Estimates from a network trained on simulations for known or invented materials (not first-principles results)

ML-r2SCAN+rVV10 run on Pd(001) on Ta2C(01−12) (anti-CdI2 structure) (remark: this method failed a lab check) finished: interfacial work of separation = 4.6 J/m2
ML-r2SCAN+rVV10 run on Ag(111) on ZrSi2(001) (C49 structure) (remark: this method failed a lab check) finished: interfacial work of separation = 2.0 J/m2
ML-r2SCAN+rVV10 run on interface between Ni(111) and YAlO3(001) (orthorhombic perovskite type) (remark: this method failed a lab check) finished: interfacial work of separation = 1.6 J/m2
ML-r2SCAN+rVV10 run on interface between Au(111) and Mg-terminated KMgF3(001) (cubic perovskite type) (remark: this method failed a lab check) finished: interfacial work of separation = 0.5 J/m2